Estimated by a model fitted to DFT

Crystal; Theory; Remark; Separation work [J/m^2]
P4/mcc TaTe4(100) on P42/mnm ZnSb2O6(100); ML-predicted r2SCAN+rVV10; this method failed a lab check: work of separation; 0.4
Pnnm Pd2B(010) on I4/mmm Y2BiO2(001); ML-predicted r2SCAN+rVV10; -; 2.7
Ta2GaC(0001) deposited on Pd7Se2(10-1); ML-predicted r2SCAN+rVV10; -; 4.7
ScPt3(110) deposited on LaS(100); ML-predicted r2SCAN+rVV10; -; 2.8
ZnO2H2(001) deposited on ZnSiO3(100); ML-predicted r2SCAN+rVV10; -; 1.5
ZrSiS(001) deposited on PrCd(100); ML-predicted r2SCAN+rVV10; -; 1.7
YZn(100) deposited on ZrN(100); ML-predicted r2SCAN+rVV10; -; 2.1
hexagonal NbN(10-12) deposited on Hf(10-11); ML-predicted r2SCAN+rVV10; -; 4.9
cubic LaAlO3(110) deposited on CsCuO(100); ML-predicted r2SCAN+rVV10; -; 0.8
TbTe(100) deposited on KErTe2(10-11); ML-predicted r2SCAN+rVV10; this method failed a lab check: work of separation; 0.5
Nb3Pt(110) deposited on rhombohedral GeTe(11-20); ML-predicted r2SCAN+rVV10; this method failed a lab check: work of separation; 3.2
HgPo(100) deposited on Bi2Ru2O7(100); ML-predicted r2SCAN+rVV10; -; 1.1